# Neural-network predictions (not calculations)

ML-r2SCAN gives a PdSn4 contact to Si(100), with interfacial Pd an interface energy of 0.49 J/m².